ML-r²SCAN+rVV10 predicts that PbS6Sr2U (R3) has a ΔEf of -1.63 eV per atom.
ML-DFT (r2SCAN) gives Al5Sn4 (I4/mmm) a ΔEf of 0.23 eV per atom.